Estimated by a model fitted to DFT

We ran ML-HSE on a F-for-O substitution next to a Mg-for-Ti substitution (FO–MgTi) in rutile (TiO2) (remark: shallow levels aren't counted) and found that its (-1/+1) CTL above the VBM is 0.46 eV. We ran ML-HSE on a Cl-for-O substitution next to a Li-for-Be substitution (ClO–LiBe) in wurtzite BeO in P63mc (remark: shallow levels aren't counted) and found that its (+1/+2) CTL above the VBM is 0.23 eV. We ran ML-predicted HSE on Mg on Si's site next to interstitial Fe in α-quartz SiO2 in P3221 (remark: shallow levels aren't counted) and found that its acceptor ionization energy (-1/0) is 3.12 eV. We ran surrogate HSE on a Ge-for-B substitution next to Co in an interstitial position (Ge_B–Co_i) in BN in F-43m (remark: shallow levels aren't counted) and found that its (0/+1) CTL above the VBM is 3.8 eV. When a Ca vacancy defect next to K in an interstitial position (Vac_Ca–K_i) in fluorite CaF2 is calculated with estimated HSE (remark: shallow levels aren't counted), the (+1/+2) CTL above the VBM is 0.42 eV. When O on C's site next to Se on C's site in C in Fd-3m is calculated with ML-estimated HSE (remark: shallow levels aren't counted), the (0/+1) CTL above the VBM is 2.27 eV. We ran ML-estimated HSE on F on O's site next to Sr on Si's site in Si2N2O in Cmc21 (remark: shallow levels aren't counted) and found that its (-3/-1) CTL above the VBM is 5.56 eV. We ran ML-estimated HSE on a F-for-O substitution next to a La-for-Hf substitution (FO–LaHf) in m-HfO2 (remark: shallow levels aren't counted) and found that its (0/+1) CTL above the VBM is 0.51 eV. We ran surrogate HSE on an As-for-O substitution next to a La-for-Zr substitution (AsO–LaZr) in monoclinic ZrO2 in P21/c (remark: shallow levels aren't counted) and found that its (+2/+4) CTL above the VBM is 2.01 eV. When a Ta-for-Hf substitution next to a native Hf interstitial (Ta_Hf–Hf_i) in HfZrO4 in Pc (ordered alloy phase) is calculated with surrogate HSE (remark: shallow levels aren't counted), the (-4/-3) CTL above the VBM is 5.25 eV. When a C-for-O substitution next to Cu in an interstitial position (C_O–Cu_i) in ceria (CeO2) in Fm-3m is calculated with surrogate HSE (remark: shallow levels aren't counted), the (+1/+3) CTL above the VBM is 2.16 eV. When an As-for-N substitution next to Li in an interstitial position (As_N–Li_i) in β-Si3N4 is calculated with ML-estimated HSE (remark: shallow levels aren't counted), the (-1/+1) CTL above the VBM is 4.3 eV. We ran surrogate HSE on B on In's site next to interstitial Mn in zinc-blende InP in F-43m (remark: shallow levels aren't counted) and found that its (+1/+2) CTL above the VBM is 0.48 eV. When a La-for-W substitution next to a Sn-for-W substitution (LaW–SnW) in 2H-WSe2 in P63/mmc is calculated with ML-HSE (remark: shallow levels aren't counted), the acceptor ionization energy (-1/0) is 0.4 eV. We ran surrogate HSE on a Sn-for-Al substitution next to F in an interstitial position (Sn_Al–F_i) in α-Al2O3 in R-3c (remark: shallow levels aren't counted) and found that its (-2/0) CTL above the VBM is 6.14 eV. We ran ML-predicted HSE on a P-for-Zr substitution next to a Ta-for-Zr substitution (PZr–TaZr) in zircon-type ZrSiO4 (remark: shallow levels aren't counted) and found that its (-2/-1) CTL above the VBM is 5.39 eV. When a Li-for-Ga substitution next to a Sn-for-Zn substitution (LiGa–SnZn) in InGaZnO4 in P2/m (ordered alloy phase) is calculated with ML-estimated HSE (remark: shallow levels aren't counted), the (+1/+2) CTL above the VBM is 0.15 eV. We ran ML-predicted HSE on P on a lattice site next to Co in an interstitial position (P_Si–Co_i) in Si-I (remark: shallow levels aren't counted) and found that its (0/+1) CTL above the VBM is 0.85 eV. When a Mg-for-Ga substitution next to a Mn-for-Ga substitution (MgGa–MnGa) in β-Ga2O3 in C2/m is calculated with ML-predicted HSE (remark: shallow levels aren't counted), the (+1/+2) CTL above the VBM is 0.18 eV. When O in an interstitial position next to vanadium in an interstitial position in wurtzite GaN in P63mc is calculated with surrogate HSE (remark: shallow levels aren't counted), the (+2/+3) CTL above the VBM is 1.16 eV. When P on O's site next to Zr on La's site in hexagonal La2O3 in P-3m1 is calculated with surrogate HSE (remark: shallow levels aren't counted), the (+2/+4) CTL above the VBM is 2.35 eV. When a Te-for-O substitution next to a W-for-In substitution (TeO–WIn) in bixbyite In2O3 is calculated with estimated HSE (remark: shallow levels aren't counted), the (+5/+7) CTL above the VBM is 0.11 eV. When Re on Al's site next to Zn on Al's site in wurtzite AlN in P63mc is calculated with surrogate HSE (remark: shallow levels aren't counted), the (-2/-1) CTL above the VBM is 5.1 eV. We ran ML-estimated HSE on Mn on Sc's site next to interstitial Mn in cubic Sc2O3 in Ia-3 (remark: shallow levels aren't counted) and found that its (+4/+5) CTL above the VBM is 0.42 eV.